Estimates for ideal, clean interfaces

crystal  method  work of separation [J m-2]
CaO (100) deposited on Pr2O2Se (0001)  estimated r2SCAN+rVV10  0.9